Machine-learning estimates, not calculations

Formula	Functional	Remark	Result
R-3c NaNO3(10-14) on I-42d AgGaS2(110)	ML-r2SCAN+rVV10	-	work of separation (WoS) 0.4 J/m²
P6/mmm NdGa2(10-11) on P3121 BaZnO2(0001)	ML-r2SCAN+rVV10	this method failed a lab check: work of separation	work of separation (WoS) 1.7 J/m²
film of Immm LiC(101) on Im-3 IrSb$_{3}$(110)	ML-r2SCAN+rVV10	-	work of separation (WoS) 0.76 J/m²
P63/mmc Os(0001) on Cmcm Sr3Sn2O7(100)	ML-r2SCAN+rVV10	this method failed a lab check: work of separation	work of separation (WoS) 0.9 J/m²
Pd(001) deposited on ζ-Fe2N-type V$_{2}$C(110)	ML-r2SCAN+rVV10	this method has passed no lab check, and failed one on pairs that react	interfacial cleavage energy 4.56 J/m²
P4/mbm Hf3Si2(100) on Pnma NiSi(001)	ML-r2SCAN+rVV10	-	work of separation (WoS) 3.71 J/m²
I41md NbP(001) on Pbca HfO2(001)	ML-r2SCAN+rVV10	this method failed a lab check: work of separation	work of separation (WoS) 2.36 J/m²
film of Pm-3m BaSnO$_{3}$(100) on Pnma Sb$_{2}$Se$_{3}$(101)	ML-r2SCAN+rVV10	-	work of separation (WoS) 0.59 J/m²
Nb(110) deposited on fluorite-type ThO$_{2}$(111)	ML-r2SCAN+rVV10	this method failed a lab check: a work of adhesion's change between two substrates	interfacial cleavage energy 1.5 J/m²
Sr(111) deposited on orthorhombic perovskite-type SrSnO$_{3}$(001)	ML-r2SCAN+rVV10	this method failed a lab check: a work of adhesion's change between two substrates	interfacial cleavage energy 2.36 J/m²
film of Pm-3m Cu$_{3}$Au(111) on Pm-3m Fe$_{4}$N(100)	ML-r2SCAN+rVV10	-	work of separation (WoS) 3.4 J/m²
Pm-3m Ba3SnO(110) on I4/mmm Pa(101)	ML-r2SCAN+rVV10	-	work of separation (WoS) 1.31 J/m²
film of P4$_{2}$/mnm Ti$_{2}$N(110) on Pnnm FeP$_{2}$(001)	ML-r2SCAN+rVV10	this method failed a lab check: work of separation	work of separation (WoS) 4.84 J/m²
P21/c MoO2(100) on I4/mmm ZrH2(112)	ML-r2SCAN+rVV10	-	work of separation (WoS) 2.53 J/m²
film of I4/mmm TaNi$_{2}$(001) on I4/mmm Mn$_{2}$Au(001)	ML-r2SCAN+rVV10	-	work of separation (WoS) 3.72 J/m²
film of P6$_{3}$/mmc Tm(10-11) on Fm-3m NiSi$_{2}$(111)	ML-r2SCAN+rVV10	-	work of separation (WoS) 3.56 J/m²
film of Fm-3m ThN(100) on P-3m1 HfTe$_{2}$(0001)	ML-r2SCAN+rVV10	-	work of separation (WoS) 1.27 J/m²
Cd(0001) deposited on B-terminated CuAl2-type W$_{2}$B(001)	ML-r2SCAN+rVV10	this method has passed no lab check, and failed one on pairs that react	interfacial cleavage energy 1.73 J/m²
Re(0001) deposited on rock salt-type SrO(110)	ML-r2SCAN+rVV10	this method failed a lab check: a work of adhesion's change between two substrates	interfacial cleavage energy 1.42 J/m²
film of Pm-3m NdCd(110) on P2$_{1}$/m ZrSe$_{3}$(001)	ML-r2SCAN+rVV10	this method failed a lab check: work of separation	work of separation (WoS) 1.78 J/m²
film of Fm-3m Rh$_{2}$P(111) on P-3m1 Ni$_{2}$In$_{3}$(0001)	ML-r2SCAN+rVV10	-	work of separation (WoS) 2.22 J/m²
film of Pm-3m PrB$_{6}$(111) on Fm-3m CsF(100)	ML-r2SCAN+rVV10	this method failed a lab check: work of separation	work of separation (WoS) 0.44 J/m²
film of Fm-3m Ca(100) on Fm-3m Cu(111)	ML-r2SCAN+rVV10	-	work of separation (WoS) 2.07 J/m²
film of Fm-3m Ar(111) on R-3m Sr$_{2}$NBr(10-14)	ML-r2SCAN+rVV10	-	work of separation (WoS) 0.14 J/m²